Machine-learning estimates for real and hypothetical materials (not first-principles results)

[ML-r2SCAN meta-GGA] Ca2Mg2SnSi [P4mm]: Debye temperature from the mean lattice vibrational frequency = 335 K
[ML-HSE06 hybrid DFT] ordered Mg0.5Zn0.5Se [P-4m2], Li-for-Zn substitution (Li_{Zn}) (remark: further charges may be stable): charge-state transition level (+1/0) under the CBM = 2.75 eV
[ML-r2SCAN meta-GGA] Na2HfMnF8 [C2], at a temperature of 300 K: τ_median of heat-conducting phonons = 2.58 ps
[ML-r2SCAN meta-GGA] YMgPdAu [P-43m]: real part of the relative permittivity at 633 nm = -9.5